# ML estimates for known or invented materials

Calculations on a D03 Fe<sub>3</sub>Si(111)/tetragonal WO<sub>3</sub>(001) stack with ML-r2SCAN+rVV10 with HSE06 band edges (remark: this method failed a lab check) yield an E<sub>c</sub> − E<sub>F</sub> at the interface of -0.8 eV.
Calculations on a tetragonal TiAl<sub>3</sub>(101)/antiferroelectric PbZrO<sub>3</sub>(001) stack with ML-r2SCAN+rVV10 with HSE06 band edges (remark: this method failed a lab check) yield an E<sub>c</sub> − E<sub>F</sub> at the interface of 0.3 eV.
Calculations on a marcasite-type NiSb<sub>2</sub>(010)/MnP<sub>2</sub>(101) (Pnnm) stack with ML-r2SCAN+rVV10 with HSE06 band edges (remark: this method failed a lab check) yield an E<sub>c</sub> − E<sub>F</sub> at the interface of 0.7 eV.
Calculations on a trigonal PtSe<sub>2</sub>(0001)/tetragonal La<sub>2</sub>O<sub>2</sub>Te(101) stack with ML-r2SCAN+rVV10 with HSE06 band edges (remark: this method failed a lab check) yield an E<sub>c</sub> − E<sub>F</sub> at the interface of 2.7 eV.